ML-r2SCAN+rVV10 predicts that S and Rb on each other's sites in RbS3 [P-1] (charge: 0) has an antisite pair formation energy (nearby sites) of 2.4 eV. ML-r²SCAN predicts that the Y–Be exchange defect in BeYSiN3 [Cc] (charge: 0) has an antisite pair formation energy (nearby sites) of 3.4 eV. ML-r²SCAN gives the Au–Zn exchange defect in AuZn [Pnma] (charge: 0) an antisite pair formation energy (nearby sites) of 0.4 eV. ML-r²SCAN predicts that the Si–Mn exchange defect in Mn2SiS4 [Pnma] (charge: 0) has an antisite pair formation energy (nearby sites) of 2.4 eV. ML-r²SCAN gives Hf and Ti on each other's sites in TiHfO4 [Cmmm] (charge: 0) an antisite pair formation energy (nearby sites) of -0.1 eV. ML-r²SCAN predicts that the Pd–Nb exchange defect in NbPd4 [I4/m] (charge: 0) has an antisite pair formation energy (nearby sites) of 1.2 eV. ML-r²SCAN predicts that the Si–In exchange defect in In2SiO5 [Pbcm] (charge: 0) has an antisite pair formation energy (nearby sites) of 3.3 eV. ML-r2SCAN+rVV10 gives the Te–Pu exchange defect in PuTe5 [Cmcm] (charge: 0) an antisite pair formation energy (nearby sites) of 1.6 eV. ML-r²SCAN predicts that the V–Co exchange defect in MgCo2V2O8 [C2/m] (charge: 0) has an antisite pair formation energy (nearby sites) of 2.7 eV. ML-r2SCAN+rVV10 gives Se and P on each other's sites in CsYP2Se7 [C2] (charge: 0) an antisite pair formation energy (nearby sites) of 2.6 eV. ML-r²SCAN gives the Mo–Cu exchange defect in MoCo2Cu [I4/mmm] (charge: 0) an antisite pair formation energy (nearby sites) of 1.1 eV. ML-r²SCAN predicts that As and Cr on each other's sites in YbCr2As2 [I4/mmm] (charge: 0) has an antisite pair formation energy (nearby sites) of 3.5 eV. ML-r²SCAN gives Co and Ru on each other's sites in Co2RuSb3 [P4/mmm] (charge: 0) an antisite pair formation energy (nearby sites) of 0.2 eV. ML-r2SCAN+U gives the Y–Mo exchange defect in Y2Mo2O7 [I41/a] (charge: 0) an antisite pair formation energy (nearby sites) of 2.3 eV. ML-r²SCAN gives Ba and La on each other's sites in La2Ba2S5 [C2/m] (charge: 0) an antisite pair formation energy (nearby sites) of 0.7 eV. ML-r²SCAN predicts that O and N on each other's sites in Zr5ON4 [R-3m] (charge: 0) has an antisite pair formation energy (nearby sites) of 0.1 eV. ML-r²SCAN predicts that the Bi–Gd exchange defect in Gd2BiN2 [I4/mmm] (charge: 0) has an antisite pair formation energy (nearby sites) of 6.3 eV. ML-r2SCAN+rVV10 predicts that the Al–In exchange defect in ordered In0.8Al0.2Sb [R3m] (charge: 0) has an antisite pair formation energy (nearby sites) of -0.1 eV. ML-r²SCAN predicts that the Cd–Sn exchange defect in ordered CdSnSb0.75As0.75P0.5 [C2] (charge: 0) has an antisite pair formation energy (nearby sites) of 0.4 eV. ML-r2SCAN+rVV10 predicts that the Se–Te exchange defect in ordered PrTe0.75Se0.25 [Amm2] (charge: 0) has an antisite pair formation energy (nearby sites) of 0.0 eV. ML-r2SCAN+rVV10 gives the Cl–Ga exchange defect in C2H6ClCuGa7 [P21/c] (charge: 0) an antisite pair formation energy (nearby sites) of 2.2 eV. ML-r²SCAN gives Te and Ca on each other's sites in Ca3Te2O7 [Cmcm] (charge: 0) an antisite pair formation energy (nearby sites) of 2.0 eV. ML-r²SCAN predicts that the Na–Sn exchange defect in NaInSn2Sb4 [I-4] (charge: 0) has an antisite pair formation energy (nearby sites) of 1.2 eV. ML-r²SCAN predicts that Ta and P on each other's sites in Ta12P7 [P-6] (charge: 0) has an antisite pair formation energy (nearby sites) of 3.4 eV.